Hf2InF6 [P-1] was studied in ML-r2SCAN, where its electron band mass equals 1.6 m₀.